Estimated by a model fitted to DFT

Within ML-HSE06 hybrid DFT, K on Si's site next to interstitial C in 4H-SiC (space group P63mc) is found to have an Eb ((K_Si–C_i)⁰ formed from K_Si⁻ + C_i⁺, energy released on pairing) of 3.22 eV.
Within estimated HSE06 hybrid DFT, a Mg dopant on a Sr site complexed with an Y dopant on a Sr site (MgSr–YSr) in tetragonal STO is found to have an Eb ((Mg_Sr–Y_Sr)⁺ formed from Mg_Sr⁰ + Y_Sr⁺, energy released on pairing) of -0.12 eV.